# Values estimated by a neural network for materials that may not exist (not simulated directly)

- junction between MgTe and InSb, coherently strained to (001)-oriented CdTe: ML-HSE06 + spin-orbit coupling (remark: this method failed a lab check) electron barrier from the first layer into the second -1.35 eV
- In0.0625Al0.25Ga0.6875As0.125P0.875/AlAs0.0625P0.9375 on InP(001): ML-HSE06 + spin-orbit coupling (remark: this method failed a lab check) electron barrier from the first layer into the second -0.19 eV
- junction between InxGa1−xAs (x = 0.5) and InxAl1−xAs (x = 0.8125), coherently strained to (001)-oriented InP: ML-HSE06 + spin-orbit coupling (remark: this method failed a lab check) electron barrier from the first layer into the second 0.08 eV
- junction between HgxCd1−xTe (x = 0.5625) and Zn0.125Cd0.125Mg0.75Te, coherently strained to (001)-oriented CdTe: ML-HSE06 + spin-orbit coupling (remark: this method failed a lab check) electron barrier from the first layer into the second 1.42 eV
- GaAs0.875P0.125/In0.9375Al0.0625P on InP(001): ML-HSE06 + spin-orbit coupling (remark: this method failed a lab check) electron barrier from the first layer into the second 0.12 eV
- InAs/Zn0.1875Mg0.8125Se0.75Te0.25 on InP(001): ML-HSE06 + spin-orbit coupling (remark: this method failed a lab check) electron barrier from the first layer into the second 1.17 eV
- junction between In0.3125Al0.125Ga0.5625As0.25P0.75 and Al0.1875Ga0.8125As0.5P0.5, coherently strained to (110)-oriented GaP: ML-HSE06 + spin-orbit coupling (remark: this method failed a lab check) electron barrier from the first layer into the second 0.14 eV
- junction between In0.3125Ga0.6875As0.4375P0.5625 and Si1−xGex (x = 0.40625), coherently strained to (001)-oriented GaAs: ML-HSE06 + spin-orbit coupling (remark: this method failed a lab check) electron barrier from the first layer into the second -0.33 eV
- junction between ZnxCd1−xSe (x = 0.6875) and MgS, coherently strained to (001)-oriented GaAs: ML-HSE06 + spin-orbit coupling (remark: this method failed a lab check) electron barrier from the first layer into the second 0.93 eV
- junction between Si1−xGex (x = 0.125) and Si1−xGex (x = 0.84375), coherently strained to (110)-oriented Si0.75Ge0.25: ML-HSE06 + spin-orbit coupling (remark: this method failed a lab check) electron barrier from the first layer into the second 0.23 eV
- AlSb/In0.0625Ga0.9375N on GaN(0001): ML-HSE06 + spin-orbit coupling (remark: this method failed a lab check) electron barrier from the first layer into the second 0.01 eV
- In0.6875Ga0.3125As0.5625P0.4375/In0.625Al0.375As on InAs(110): ML-HSE06 + spin-orbit coupling (remark: this method failed a lab check) electron barrier from the first layer into the second 0.30 eV
- junction between MgSe and Cd0.375Mg0.625S0.125Se0.6875Te0.1875, coherently strained to (001)-oriented Zn0.375Cd0.625Se: ML-HSE06 + spin-orbit coupling (remark: this method failed a lab check) electron barrier from the first layer into the second -0.53 eV
- junction between InxGa1−xAs (x = 0.125) and InxAl1−xAs (x = 0.125), coherently strained to (001)-oriented InP: ML-HSE06 + spin-orbit coupling (remark: this method failed a lab check) electron barrier from the first layer into the second 0.59 eV
- In0.3125Al0.6875As/AlAs0.5Sb0.5 on In0.625Al0.375As(001): ML-HSE06 + spin-orbit coupling (remark: this method failed a lab check) electron barrier from the first layer into the second 0.15 eV
- junction between InxGa1−xP (x = 0.9375) and AlAs1−xPx (x = 0.1875), coherently strained to (110)-oriented GaAs: ML-HSE06 + spin-orbit coupling (remark: this method failed a lab check) electron barrier from the first layer into the second 0.19 eV